# Approximate values from a learned model for known or invented materials (not first-principles results)

[ML-r²SCAN with HSE06 band edges] AgBi3O2(PO4)2 [P1], C on O's site (remark: further charges may be stable): charge-state transition level (−/0) referenced to the VBM = 1.53 eV
[ML-r²SCAN+rVV10] orthorhombic Ac3ScSe6 [Pnnm, No. 58]: hole eff. mass = 0.67 m0
[ML-r²SCAN+rVV10 with HSE06 band edges] CuPd(110) on HfO2(210) (polar orthorhombic hafnia structure): electron Schottky barrier = 3.07 eV
[ML-r²SCAN+rVV10 with HSE06 band edges] matlockite-type PbBrF(001) deposited on cubic SrCl2(110): ΔEv (film relative to the substrate) = -0.28 eV
[ML-r²SCAN] PdSn/O-terminated diamond(111): interfacial energy = -1.78 J/m2
[ML-r²SCAN with HSE06 band edges] triclinic TaYO4 [P-1, No. 2], Ta_i defect (remark: further charges may be stable): charge-state transition level (0/+) referenced to the VBM = 4.45 eV
[ML-r²SCAN] TiTa2Cu9 [I4/mmm], (116) surface: work function Φ = 4.52 eV
[ML-r²SCAN] orthorhombic Ca3AuGa2 [Cmmm, No. 65]: predicted bandgap energy = 0.00 eV
[ML-r²SCAN+rVV10] monoclinic Lu3AlO6 [P2_1/m, No. 11]: me* = 0.52 m0
[ML-r²SCAN+rVV10] K2TaNbS4 [Pmma]: predicted bandgap energy = 0.86 eV
[an ML model of the study of a defect (r²SCAN, against HSE06's band edges, with one trapped carrier's self-interaction removed)] orthorhombic yttrium fluoride [Pnma, No. 62], Al_Y defect (remark: further charges may be stable): defect formation energy (DFE) with EF at the center of the band gap, under defect-favoring growth conditions = 1.51 eV
[ML-r²SCAN] trigonal PdPt2Al6 [P-3m1, No. 164]: shear elastic modulus = 37.7 GPa